ML estimates for possibly hypothetical materials.

1. YNa2RbCl6 (R3, #146): ML-r²SCAN shifted to the HSE06 gap + SOC 589 nm birefringence 0.0039
2. Ba4La8Mn3Te4S15 (P21/c): ML-r²SCAN+rVV10 shifted to the HSE06 gap 589 nm birefringence 0.072
3. Li6RuH8 (Fm-3m): ML-r²SCAN shifted to the HSE06 gap 589 nm birefringence 0.032
4. RaBeAs2O8 (C2/m, #12): ML-r²SCAN+U shifted to the HSE06 gap 589 nm birefringence 0.078